{"compound": "Ba0.5Sr0.5Hf0.25Sn0.75O3/Ca0.5Pb0.5ZrO3 on BaSnO3(001)", "method": "an ML model of a dielectric-dependent hybrid + SOC", "remark": "this method failed a lab check", "conduction-band edge of the second layer above that of the first layer [eV]": 1.10}
{"compound": "PtAl2 on BeTe(001)", "method": "ML-DFT-r2SCAN", "interfacial energy [J m-2]": 1.01}
{"compound": "ScFeGe", "space_group": "P-62m, no. 189", "method": "ML-DFT-r2SCAN", "electron-phonon resistivity at 300 K [micro-ohm cm]": 119}
{"compound": "bilayer NaHfPO3F(OH)", "method": "ML-r²SCAN+rVV10", "remark": "this method failed a lab check", "separation energy per unit area [J m-2]": 0.535}
{"compound": "SiGe (110) with a NbGe2 overlayer", "method": "ML-r²SCAN with HSE06 band edges", "remark": "this method failed a lab check", "Schottky barrier Φn [eV]": 0.68}
{"compound": "RbIO3 (11-20)/trigonal SiO2 (10-11) interface, fit 2", "method": "ML-r²SCAN+rVV10 with HSE06 band edges", "valence-band edge of the film above that of the substrate [eV]": 2.18}
{"compound": "In0.8125Ga0.1875P0.625Sb0.375/In0.9375Al0.0625P0.625Sb0.375 on InP(110)", "method": "ML-HSE06 + SOC", "remark": "this method failed a lab check", "valence-band edge of the first layer above that of the second layer [eV]": -0.04}
{"compound": "SrCaZr2As4O16", "space_group": "P21", "method": "ML-DFT-r2SCAN", "hole effective mass [mₑ]": 12.4}
{"compound": "K2Co(SO3)2", "space_group": "C2/m, no. 12", "method": "ML-r²SCAN+U", "hole effective mass [mₑ]": 6.4}
{"compound": "junction between Ga0.375In0.625As and Al0.9375In0.0625As grown on ZnSe(001)", "method": "ML-HSE06 + SOC", "remark": "this method failed a lab check", "conduction-band edge of the second layer above that of the first layer [eV]": 0.64}
{"compound": "Sr4CaSi2", "space_group": "Pbam", "method": "ML-DFT-r2SCAN", "predicted band-gap energy [eV]": 0.00}
{"compound": "CaLaYPo4", "space_group": "P-1, no. 2", "method": "ML-DFT-HSE06", "optical dielectric constant": 8.3}
{"compound": "Ti5Ta", "space_group": "Cm, no. 8", "system": "Ti–Ta exchange defect, charge: 0", "method": "ML-DFT-r2SCAN", "close anti-site pair energy [eV]": -0.08}
{"compound": "MnBe", "space_group": "P-6m2, no. 187", "method": "ML-DFT-r2SCAN", "E_f [eV atom⁻¹]": -0.05}
{"compound": "amorphous Ge32Sb21Se47", "method": "ML-DFT-HSE06", "remark": "a learned potential made the glass", "predicted energy gap excluding band tails [eV]": 1.61}
{"compound": "RuTe2 (100)/PbSe (111) interface", "method": "ML-r²SCAN+rVV10 with HSE06 band edges", "valence-band edge of the film above that of the substrate [eV]": -0.96}
{"compound": "MgCd3Se4", "space_group": "P63mc", "system": "(10-12) surface", "method": "ML-DFT-r2SCAN", "surface energy σ [J m-2]": 0.45}
{"compound": "Ni3SiO5", "space_group": "Cmm2, no. 35", "method": "ML-DFT-r2SCAN", "static relative permittivity": 9.9}
{"compound": "PbHg2S2I2", "space_group": "P4/mbm, no. 127", "method": "ML-r²SCAN+rVV10", "hole effective mass [mₑ]": 1.03}
{"compound": "Sr8Cr3N8", "space_group": "C2/m", "method": "ML-G0W0 with spin-orbit coupling", "predicted band-gap energy [eV]": 0.60}
{"compound": "Sr4CaZn5Pt5", "space_group": "Amm2, no. 38", "method": "ML-DFT-r2SCAN", "plasma energy ħω_p [eV]": 3.52}
{"compound": "Ra3Al2Se6", "space_group": "C2, no. 5", "system": "temperature: 300", "method": "ML-DFT-r2SCAN", "direction-averaged phonon thermal conductivity of the isotopically pure crystal at 300 K from the Boltzmann transport equation with r2SCAN [W/m·K]": 0.50}
{"compound": "ordered Sc0.25Ga0.75N", "space_group": "P-43m, no. 215", "system": "point defect Ga_i", "method": "ML-DFT-HSE06", "remark": "further charges may be stable", "charge-state transition level (0/+) referenced to the VBM [eV]": 3.31}
{"compound": "MgGaPS", "space_group": "P3m1, no. 156", "method": "ML-DFT-r2SCAN", "optical dielectric constant calculated with r2SCAN": 6.09}